Learned estimates of DFT results

At the ML-r2SCAN level, Al7Cu4LaZr8 in P4mm shows a predicted band gap of 0.00 eV.